Estimated by a model fitted to DFT

We ran ML-estimated r²SCAN+rVV10 on a cubic Mo3Ge(100)/rhombohedral NaInSe2(11-20) stack (remark: this method failed a lab check: work of separation) and found that its W_sep is 2 J/m2. When a cubic lanthanum monotelluride (100)/perovskite Ti3AlC(100) stack is calculated with ML-estimated r²SCAN+rVV10, the W_sep is 1.5 J/m2. We ran ML-estimated r²SCAN+rVV10 on a tetragonal Nb3B2(111)/rhombohedral indium monoselenide (0001) stack (remark: this method failed a lab check: work of separation) and found that its W_sep is 1.9 J/m2. We ran ML-estimated r²SCAN+rVV10 on an antifluorite magnesium silicide (110)/cubic potassium bromide (110) stack and found that its W_sep is 0.6 J/m2.